Formula, Method, Interlayer distance at the interface [Å]
V(110) on B-ended HfB2(0001) (aluminium diboride structure), ML-r2SCAN+rVV10, 1.63
Ir(111) coating on MoB(110) (α-MoB type), ML-r2SCAN+rVV10, 1.69
Rh(001) coating on TiAl-terminated Ti3AlN(001) (antiperovskite type), ML-r2SCAN+rVV10, 1.88
CuZn(110) on Sc2Si2O7(110) (thortveitite structure), ML-r2SCAN+rVV10, 2.25
Ag(111) on W2C(101) (ζ-Fe2N structure), ML-r2SCAN+rVV10, 2.11
Tl(0001) coating on Sr2TiO4(001) (K2NiF4 type), ML-r2SCAN+rVV10, 2.93
Rh(111) coating on Ga2O3(11−20) (corundum structure), ML-r2SCAN+rVV10, 1.84
Ru(0001) coating on B-terminated ZrB2(0001) (aluminium diboride type), ML-r2SCAN+rVV10, 1.84
RuAl(110) on Al-ended Ti3AlC2(0001) (312 MAX structure), ML-r2SCAN+rVV10, 2.08
Ba(110) coating on Ca-terminated CaZrO3(010) (orthorhombic perovskite type), ML-r2SCAN+rVV10, 2.56
Rh(111) on VB(101) (CrB structure), ML-r2SCAN+rVV10, 1.60
CuZn(110) on MgWO4(−111) (wolframite structure), ML-r2SCAN+rVV10, 1.89
Au(001) coating on WC-terminated W2C(110) (ζ-Fe2N type), ML-r2SCAN+rVV10, 1.60
Ag(111) coating on LiCl(001) (rock salt type), ML-r2SCAN+rVV10, 3.17
Ce(001) coating on N-terminated TaN(11−21) (ε-TaN structure), ML-r2SCAN+rVV10, 1.31
K(110) on Pd2Si(11−21) (Fe2P structure), ML-r2SCAN+rVV10, 2.26
TiN(001) on MoB2(10−14) (rhombohedral MoB2 structure), ML-r2SCAN+rVV10, 2.11
Ta(110) on Nb-ended NbB2(0001) (aluminium diboride structure), ML-r2SCAN+rVV10, 2.42
Sn(100) coating on Al2SiO5(101) (andalusite type), ML-r2SCAN+rVV10, 2.25
Pd(111) on BaWO4(001) (scheelite structure), ML-r2SCAN+rVV10, 2.20
Os(0001) coating on K-terminated KMgF3(001) (cubic perovskite type), ML-r2SCAN+rVV10, 3.37
Au(001) on RuO2(110) (rutile structure), ML-r2SCAN+rVV10, 1.66
Ta(110) coating on Si2N2O(010) (sinoite type), ML-r2SCAN+rVV10, 1.76
Hf(0001) coating on MgO(110) (rock salt type), ML-r2SCAN+rVV10, 2.22